Machine-learning estimates, not calculations

[ML-estimated DFT-HSE06] m-HfO₂, Te_O-Ca_Hf: binding energy (positive if they attract) (Ca_Hf(-2) + Te_O(+4) → Ca_Hf–Te_O(+2)) = 2.99 eV